Approximate values: calculated results with some random noise added.

The valence-band edge of CdBr$_2$ above that of CuInO$_2$ obtained with approximate r²SCAN+rVV10 with HSE06 band edges for the CdBr$_2$(0001) [4H polytype]/CuInO$_2$(01$\bar{1}$2) interface is about -2.43 eV.
As for the Sr$_2$ZnN$_2$(001)/InGa$_3$N$_4$(010) [wurtzite (11-20)] interface, the valence-band edge of Sr$_2$ZnN$_2$ above that of InGa$_3$N$_4$ with approximate r²SCAN+rVV10 with HSE06 band edges comes out at about -0.3 eV.
In the case of R-3m CaCN2(11-20) on P-4m2 AlGaAs2(112) [zincblende (110)], the valence-band edge of CaCN$_2$ above that of AlGaAs$_2$ from approximate r²SCAN+rVV10 with HSE06 band edges is about -1.56 eV.
Entry for the AlN(10$\bar{1}$0)/Sr$_2$Ge(100) interface: approximate r²SCAN+rVV10 with HSE06 band edges valence-band edge of AlN above that of Sr$_2$Ge = about -2.84 eV.
We report the approximate r²SCAN+rVV10 with HSE06 band edges valence-band edge of Sc$_2$O$_2$S above that of CrGeTe$_3$ for P63/mmc Sc2O2S(0001) on R-3 CrGeTe3(0001) as -0.8 eV.
